Machine-learning estimates, not calculations

formula, space group, case, functional, remark, result
monoclinic HfO2, P21/c, complex of an In_Hf substitution and an O_i interstitial, ML-predicted HSE06, shallow levels aren't counted, 0/-1 thermodynamic level (from VBM) 1.29 eV
α-Al2O3, -, Ta_Al-Ti_Al pair, estimated HSE06, shallow levels aren't counted, +2/+1 charge-state transition energy above the VBM 4.23 eV
4H-silicon carbide, -, defect pair of an aluminum dopant on a silicon site and a vanadium interstitial, surrogate HSE06, shallow levels aren't counted, transition level above valence band (+2/+1) 1.06 eV